Calculated results with some random noise added

formula & symmetry & case & method & result \\
\hline
monoclinic O2Zr & - & complex of an yttrium atom occupying a zirconium lattice site and a carbon atom occupying an oxygen lattice site (Y_Zr–C_O) & approximate HSE & binding energy (positive if they attract) (C_O(+3) + Y_Zr(-1) → C_O–Y_Zr(+2)) 0.47 eV \\
wurtzite GaN & P63mc & Cd on Ga's site next to a vacancy of N & approximate HSE & binding energy (positive if they attract) (Cd_Ga(-1) + v_N(+1) → Cd_Ga–v_N(0)) 1.81 eV \\